Surrogate-model predictions

Q: What does ML-predicted r2SCAN give for Be_Hf with a neighbouring V_Hf [-6] in HfO2 (polar orthorhombic)?
A: The activation energy for migration is 1.87 eV.

Task: estimate the ML-estimated HSE06 result for the K_Si-V_Si pair, q = -1 in SiC in F-43m (3C).
Answer: long-range migration barrier 4.54 eV

Q: What does ML-HSE06 give for Nb on Zr's site next to interstitial K in monoclinic ZrO2?
A: The binding energy of the pair in charge state +2 is -0.02 eV.

Q: What does ML-predicted HSE06 give for a nearest-neighbor pair of substitutional Fe on the Ge sublattice and C replacing an O atom in alpha-quartz GeO2 in P3121?
A: The reaction energy gain for C_O(+3) + Fe_Ge(+1) → C_O–Fe_Ge(+4) is 1.69 eV.

Task: estimate the ML-HSE06 result for the Hf_Al-W_Al complex in theta-Al2O3 (remark: shallow levels aren't counted).
Answer: +1/0 thermodynamic level below the CBM 1.59 eV

Q: What does surrogate r2SCAN give for the -4 state of Cd on Ga moving with a neighbouring V_Ga in GaN (wurtzite)?
A: The diffusion barrier is 2.22 eV.

Task: estimate the surrogate HSE06 result for a single N atom replacing O paired with one Na atom in an interstitial position at nearest-neighbour distance in Hf0.5Zr0.5O2 in hafnia's polar orthorhombic form, with Hf and Zr in alternate (001) planes.
Answer: reaction energy gain for N_O(+5) + Na_i(+1) → N_O–Na_i(+6) -0.31 eV

Q: What does ML-HSE06 give for Mo at a Ga site paired with substitutional Ti on the Ga sublattice in beta-Ga2O3 in C2/m?
A: The association energy for Mo_Ga(+2) + Ti_Ga(+1) → Mo_Ga–Ti_Ga(+3) is -0.69 eV.

Task: estimate the ML-HSE06 result for a complex of one Na atom in an interstitial position and the Zn-on-In substitution at nearest-neighbour separation in bixbyite In2O3.
Answer: energy released by the reaction Zn_In(0) + Na_i(+1) → Zn_In–Na_i(+1) 0.39 eV

Task: estimate the ML-predicted HSE06 result for one F atom in place of a host O atom adjacent to substitutional P on the Zn site in wurtzite ZnO.
Answer: binding energy with the Fermi level at mid-gap -1.29 eV

Q: What does surrogate HSE06 give for Cl at a site normally held by As in the first coordination shell of O substituting for As in zinc-blende GaAs in F-43m (remark: shallow levels aren't counted)?
A: The transition level for +1/0 relative to the VBM is 1.27 eV.

Task: estimate the ML-estimated HSE06 result for Ag on Si's site next to Lu on Si's site in ZrSiO4 in I41/amd.
Answer: binding energy of the -4 complex -0.71 eV